Predictions of a model fitted to DFT for possibly hypothetical materials

Calculations on alpha-ThSi2-type CaSi2 with ML-DFT-r2SCAN yield a maximum plasma energy ħω_p of 4.38 eV.